Estimates, from a fitted model

For each compound: ML-estimated highest phonon frequency [cm-1]; ML-estimated Debye temperature [kelvin]; ML-estimated total thermal conductivity [W/(cm K)]; ML-estimated bulk modulus B [GPa]; ML-estimated volume per atom [Å³]
Er3Mg0.5SiS6.09Se0.91: 520 290 0.010 73 20.8
SmBiS3: 300 236 0.0069 62 23.7
Mo₄B₂₀Se: 970 898 0.37 220 8.43
CaGe2(BO4)2: 1100 563 0.037 103 10.99
Sr₄SBr₆: 210 194 0.0079 29.8 31.0
Y3Ge6N11: 910 535 0.09 147 13.06
SrSi₂(YO₄)₂: 990 519 0.024 116 13.19
CrFeSe₄: 310 283 0.028 58 19.51
KFe(SeO4)2: 950 312 0.028 33.1 14.76
Zn₂GeS₄: 400 317 0.035 53 21.1
K₃AsO₈: 880 301 0.014 33.6 14.84
CaAlBr₃: 360 164 0.011 15.2 30.9
K3GaP2: 360 233 0.017 22.6 30.2
Li₂IrSn (space group F4̄3m): 440 273 0.44 103 15.04
Ca4Y9Eu17 (space group C2): 140 139 0.014 17.3 41.8
Sc₂CoO₄: 670 596 0.068 184 11.65
BaLi₂La₂In₂Se₈: 300 219 0.0076 41.6 26.1
GdGaO₄: 810 430 0.039 164 12.07
TbGaSe₃: 270 226 0.010 54 25.1
BaIr2O6: 660 281 0.055 106 14.70
Sr2CoPO6: 980 456 0.030 132 11.80
Ba2.6Ca0.4V2O8: 910 349 0.018 72 15.64
Na₆CuCl₈: 260 262 0.014 23.7 22.3
Pr₃GaO: 330 253 0.19 76 23.7
Sc₃Sn₂Sb₂AsO₁₆: 810 578 0.11 192 11.52
Rb₂IrO₃: 660 217 0.019 46.8 18.56
Nd₂MnCoS₆: 360 297 0.013 71 19.63
Cu₃SeClO₃: 680 230 0.009 44.6 15.02
CaIr₀.₆Pt₀.₄O₃: 680 385 0.040 168 11.39
Ba3MgGeN4: 690 283 0.014 73 18.59
CrGeTe₂.₈S₀.₂: 330 202 0.014 35.5 26.8
Ca₃Gd₂Ge₃Se₁₂: 300 221 0.009 43.7 26.2